Approximate values from a learned model for real and hypothetical materials (not first-principles results):

ML-r2SCAN meta-GGA run on LaCa2S [Cmcm] finished: ρ(300 K) = 75 μΩ·cm
ML-r2SCAN meta-GGA run on Ta3Pd [Pm-3n] finished: ρ(300 K) = 101 μΩ·cm
ML-r2SCAN meta-GGA run on Al2Sn5SbC [P-3m1] finished: ρ(300 K) = 36.4 μΩ·cm
ML-DFT (PBEsol) run on Mg2Al4Ga9 [R3, no. 146] finished: ρ(300 K) = 16.7 μΩ·cm
ML-r2SCAN meta-GGA run on Mg3In2SnRh3 [P-62m] finished: ρ(300 K) = 21.9 μΩ·cm
ML-r2SCAN meta-GGA run on La2Sc7Al10Ni2 [I-4m2, no. 119] finished: ρ(300 K) = 94 μΩ·cm
ML-r2SCAN meta-GGA run on SrCrN2 [Cmce, no. 64] finished: ρ(300 K) = 87 μΩ·cm
ML-r2SCAN meta-GGA run on YPdIn2 [Cmcm, no. 63] finished: ρ(300 K) = 25.2 μΩ·cm
ML-DFT (PBEsol) run on Sc5Rh [Cmmm, no. 65] finished: ρ(300 K) = 98 μΩ·cm
ML-DFT (PBEsol) run on LaRhAl2 [Cmcm] finished: ρ(300 K) = 38.9 μΩ·cm
ML-DFT (PBEsol) run on Ba2DyIrO6 [Fm-3m, no. 225] finished: ρ(300 K) = 66 μΩ·cm
ML-r2SCAN meta-GGA run on Sc3Se4 [C2/m, no. 12] finished: ρ(300 K) = 39.1 μΩ·cm